These calculated values have been blurred a little, so none is exact

formula; space group; case; theory; remark; result
Si; -; interstitial Ni adjacent to a substitutional Bi atom; approximate HSE; -; E_bind (isolated defects minus complex) for (Bi_Si-Ni_i)^0 from Bi_Si^0 + Ni_i^0 -0.42 eV
zinc blende SiGe; -; Si vacancy adjacent to the Si vacancy, an ordered alloy; approximate HSE; "v_Si–v_Si(0) can rearrange into a lower defect; v_Si–v_Si can rearrange into a lower defect"; E_bind (isolated defects minus complex) for (V_Si-V_Si)^0 from V_Si^0 + V_Si^0 1.2 eV
InGaZnO4; P2/m, No. 10; Sn dopant on a Ga site adjacent to a F dopant on an O site, an ordered alloy; approximate HSE; -; (+2/0) transition level above the valence band 3.17 eV
baddeleyite-type HfO2; -; interstitial Cu adjacent to a Ba dopant on a Hf site; approximate HSE; -; (+2/+1) double donor level above the valence band 0.94 eV